At the ML model of a dielectric-dependent hybrid+SOC level, KTa0.5Sb0.5O3/CaZr0.75Ti0.25O3 on SrTiO3(001) (remark: this method failed a lab check) shows a band offset CBM(CaZr<sub>0.75</sub>Ti<sub>0.25</sub>O<sub>3</sub>) − CBM(KTa<sub>0.5</sub>Sb<sub>0.5</sub>O<sub>3</sub>) of 0.0 eV.

According to ML-r2SCAN with HSE06 band edges, the interface between Cr<sub>3</sub>Ge and Ga<sub>2</sub>AsP(001) (remark: this method failed a lab check) has an electron barrier height of 1.1 eV.

At the ML model of the study of adsorption in HSE06+D4 (starting from r2SCAN's structures) level, the (001) surface of ScTi2AlC [P4/mmm] shows an adsorption energy of hydrogen from HSE06 with the D4 dispersion correction of -1.1 eV.

At the ML-r2SCAN+rVV10 level, yttrium monoselenide (100) (Fm-3m) grown on hafnium trisulfide (001) (P2<sub>1</sub>/m) (remark: this method failed a lab check) shows an ideal work of separation of 1.4 J/m^2.

According to ML-r2SCAN, monoclinic NaBC<sub>2</sub>O<sub>6</sub> [C2/c] has a conduction-band effective mass of 2.1 m_0.

According to ML-r2SCAN, a V<sub>Zn</sub> (q = 0) center in triclinic Zn<sub>2</sub>SbO<sub>5</sub>H [P-1] (zinc-rich environment) has an energy of formation of 5.9 eV.

At the ML-r2SCAN level, tetragonal Ir<sub>3</sub>Co<sub>16</sub>Mg<sub>7</sub>Sm<sub>14</sub> [I4/mmm] (remark: 4f levels left out) shows a predicted E<sub>gap</sub> of 0.0 eV.

At the ML model of a dielectric-dependent hybrid+SOC level, SrZrO3/KNbO3 on PbTiO3(001) (remark: this method failed a lab check) shows a band offset VBM(SrZrO<sub>3</sub>) − VBM(KNbO<sub>3</sub>) of -0.3 eV.